Machine-learning estimates, not calculations

rhombohedral NaBiO3(0001) deposited on cubic BaO(100)
functional: estimated r²SCAN+rVV10
work of separation: 0.67 J/m²